Estimates, from a fitted model

# ML-estimated total thermal conductivity [W/m·K]; ML-estimated mean atomic volume [Å³]
Mg2Ge0.77Sn0.23 3.9 23
Li4Mg2Ge3O10 4.9 11.1
RuSi2 17 13.8
monoclinic H2C5Cl3O (P21/c, #14) 2.2 14.9
Lu2Pb2Se7 0.80 26
CeTl3S6 0.77 26
PrCs6Hg3As9Sn3 0.53 34
MgNi10Sb6 17 15.3
K2WS4 1.3 28
Li0.93Ag0.07InSe2 (Pna21) 2.8 26
HfCd1.379In0.591 19 21
Sn3Si2Se6 0.76 27
MgSbSe3 1.1 26
La2Ag2Al2Si2S11 0.8 21
Sc0.04Al0.96N 27 10.6
Ba0.6Fe0.4F2 1.5 15.4
Gd3AlO6 3.1 13.6
orthorhombic PdCrSCl2 (Cmcm, #63) 2.8 19.8
Mn3Si2Se6 3.1 23
TiPSe3 2.4 23
HoInO3 10 13.9
LaTiVO6 2.7 13.0
BeP2Si 65 16.5